These calculated values have been blurred a little, so none is exact

[approximate HSE06 hybrid DFT] 4H-silicon carbide (#186), defect pair of magnesium substituting for silicon and magnesium substituting for silicon (MgSi–MgSi) (remark: Mg_Si–Mg_Si(-4) may not be converged; Mg_Si–Mg_Si can rearrange into a lower defect): transition level below conduction band (-3/-4) = -0.06 eV
[approximate HSE06 hybrid DFT] HfZrO4 (Pc), Ga on Hf's site next to Ta on Hf's site, an ordered alloy: transition level below conduction band (+1/0) = 5.55 eV
[approximate HSE06 hybrid DFT] monoclinic hafnia, defect pair of niobium substituting for hafnium and silicon substituting for hafnium (NbHf–SiHf): transition level below conduction band (+1/0) = 1.2 eV
[approximate HSE06 hybrid DFT] monoclinic zirconium dioxide (#14), defect pair of lanthanum substituting for zirconium and the hydrogen interstitial (La_Zr–H_i): transition level below conduction band (+1/0) = 4.94 eV
[approximate HSE06 hybrid DFT] bixbyite indium(III) oxide (#206), defect pair of carbon substituting for oxygen and hafnium substituting for indium (CO–HfIn) (remark: C_O–Hf_In(+2) has rearranged away from the named sites): transition level below conduction band (+2/0) = 0.11 eV
[approximate HSE06 hybrid DFT] zinc-blende GaAs (F-43m), Si on Ga's site next to interstitial H: transition level below conduction band (+2/0) = 0.69 eV
[approximate HSE06 hybrid DFT] diamond-cubic germanium (#227), defect pair of a substitutional carbon atom and a monovacancy (CGe–VGe): transition level below conduction band (0/-1) = 0.76 eV